Estimates, from a fitted model

# ML-estimated formation enthalpy [eV atom⁻¹]; ML-estimated bulk modulus B [GPa]; ML-estimated Debye temperature θ_D [kelvin]
SrS4W = -1.14, 37, 208
Mn2Bi = 0.03, 45, 172
Mg0.6Os0.4H1.9 = -0.29, 76, 458
HfCa3Se2Br6 = -2.06, 23, 176
LaSiPtRh = -1.05, 130, 243
HfGeCo2 = -0.59, 180, 360
K2Al3 = -0.08, 28, 300
Y1.88Pr0.12O3 = -3.93, 150, 478